Estimated by a model fitted to DFT

Crystal & Symmetry & System & Functional & Remark & Transition level ε(2+/+) measured from the VBM [eV] \\
\hline
3C-carborundum & F-43m & platinum–chlorine complex (PtSi–ClC) & ML-HSE & shallow levels aren't counted & 0.67 \\